Machine-learning estimates, not calculations

formula  functional  remark  ideal work of separation [J/m2]
BiAlO3(11-20)/LuNiSb(110) interface  ML-estimated r2SCAN+rVV10  -  2
Zr5Ge3(10-10)/YNiSb(110) interface  ML-estimated r2SCAN+rVV10  this method failed a lab check: work of separation  2.8
Pt2B(0001)/SrZnO2(001) interface  ML-estimated r2SCAN+rVV10  this method failed a lab check: work of separation  1.7
Al(110)/Bi2GeO5(100) interface  ML-estimated r2SCAN+rVV10  this method failed a lab check: work of separation  2.4
Th(100)/Gd2Ti2O7(100) interface  ML-estimated r2SCAN+rVV10  this method failed a lab check: work of separation  2.1
Mg(0001)/CuAl2(110) interface  ML-estimated r2SCAN+rVV10  -  1.7
CuS2(100)/PbClF(001) interface  ML-estimated r2SCAN+rVV10  this method failed a lab check: work of separation  0.5
Ba2ZrO4(001)/Ba2PCl(10-14) interface  ML-estimated r2SCAN+rVV10  -  0.5